Estimated by a model fitted to DFT

crystal, theory, remark, W_sep [J m-2]
rhombohedral Ba2PCl (10-14) on tetragonal Rb2HgO2 (001), surrogate r²SCAN+rVV10, -, 0.39
I4/mmm Pa(101) on Fm-3m ThN(100), surrogate r²SCAN+rVV10, -, 3.09
rhombohedral As (0001) on orthorhombic AuSn4 (001), surrogate r²SCAN+rVV10, -, 0.53
cubic NdB6 (111) on antifluorite Li2O (111), surrogate r²SCAN+rVV10, this method failed a lab check: work of separation, 0.58
orthorhombic HfGeTe4 (010) on cubic TlBr (110), surrogate r²SCAN+rVV10, -, 0.25
Fm-3m Ir(111) on R-3m KDyS2(0001), surrogate r²SCAN+rVV10, this method failed a lab check: work of separation, 0.44
Fm-3m Ag(100) on P63/mmc Ti(0001), surrogate r²SCAN+rVV10, -, 3.11
cementite-type Cr3C (001) on tetragonal ZrSiSe (001), surrogate r²SCAN+rVV10, -, 2.25